Predictions of a model fitted to DFT for known or invented materials:

Calculations on CdAl2Te2Se2 (space group Pm) with ML-r²SCAN and r²SCAN+rVV10 yield a static k value of 9.0. Calculations on orthorhombic Mg2GaTaN4 (magnesium gallium tantalum nitride) (space group Pmn2_1) (temperature: 300 K) with ML-r2SCAN yield a lattice thermal conductivity without isotope scattering of 50 W/m-K. Calculations on Nb3Ga on Ga2AsSb(001) with ML-r²SCAN with HSE06 band edges (remark: this method failed a lab check) yield an n-SBH of 0.11 eV. Calculations on the (103) surface of PtPd2Be3 (space group P4/mmm) with ML-r2SCAN yield an E_vac − EF of 5.03 eV. Calculations on trigonal LiNb2In3Ni4Pt (space group P31m) with ML-r2SCAN yield a ρ(300 K) of 79 μΩ cm. With ML-r2SCAN, we obtain for monoclinic intermetallic Nb5Al (space group C2/m) a shear modulus G of 53 GPa. With ML-r2SCAN, we obtain for an amorphous SiO2/HfO2 stack with an oxide layer whose cations are 75% barium and 25% thulium (remark: a learned potential made the glass; this method failed a lab check; the HfO2 is largely crystalline) a shift in threshold voltage of -1.136 V. Calculations on the (001) surface of Hg5(AsO4)3F (space group P-1) (from the bulk band edges) with ML-r2SCAN yield an ionisation energy of 7.30 eV. Calculations on amorphous Si61La21Ti18 oxide with an ML model of a learned potential yield a density of 3.38 g/cm3. Calculations on Rb3VTe4 (space group I-43m) with ML-r²SCAN+rVV10 yield a shear modulus G of 5.7 GPa. With ML-r²SCAN+rVV10 with HSE06 band edges, we obtain for a Ba vacancy defect (Vac_Ba) in monoclinic BaSnS3 (barium tin sulfide) (space group P2_1/c) (at the defect's most favorable μ limit) (remark: further charges may be stable) a formation energy with the Fermi level at midgap of 1.29 eV. Calculations on amorphous Si-Sr-O-N (cation ratio Si:Sr = 57:43, N/(N+O) = 0.19) with ML-HSE06 (remark: a learned potential made the glass) yield an estimated band gap Eg including band-tail states of 4.28 eV. With ML-r2SCAN, we obtain for tetragonal intermetallic CaRh4In8 (space group I4/mmm) a ħω_p of 4.26 eV. With ML-r2SCAN, we obtain for a dilute Ru impurity in cubic copper (space group Pm-3n) a solution energy relative to the elemental solute of 0.89 eV. Calculations on Zn6SiPd2 (space group Fmmm) with ML-r2SCAN yield a shear modulus G of 32.3 GPa. With ML-HSE06, we obtain for N vacancy in BaWON2 (space group P1) (remark: further charges may be stable) a (+/0) charge transition level above the VBM of 1.48 eV. With ML-r2SCAN, we obtain for trigonal Nb10Ge6B (space group P-31m) an estimated bandgap of 0.00 eV. With ML-r2SCAN, we obtain for Sc2Nb2Mn (space group I4/mmm) an estimated bandgap of 0.00 eV. Calculations on Mn on Al's site in Al2BiP (space group I-42d) with an ML model of the study of a defect (r²SCAN+rVV10, against HSE06's band edges) (remark: further charges may be stable) yield a defect formation energy for a midgap Fermi level, minimized over the allowed atomic chemical potentials of 1.19 eV. Calculations on hexagonal Sr2Sn3O8 (strontium tin oxide) (space group P6_3mc) with ML-r2SCAN yield an effective mass of electrons of 0.36 m_0. With ML-PBEsol, we obtain for the (221) surface of Zr2Nb5V2In2 (space group Cm) an E_vac − EF of 4.08 eV. Calculations on a (1 0 0)-oriented surface of cubic Fe5Si3 (iron silicide) (space group Im-3m) with an ML model of the study of adsorption in HSE06+D4 (starting from r²SCAN's structures) yield a Cl adsorption energy (HSE06+D4) of -1.97 eV. With ML-r2SCAN, we obtain for a (0 1 1)-oriented surface of monoclinic CsBaSiO3(OH) (space group P2_1) a surface energy of 0.40 J/m^2. Calculations on bilayer CrP2S7 with ML-r²SCAN+rVV10 (remark: this method failed a lab check) yield a W_sep of 0.222 J/m^2.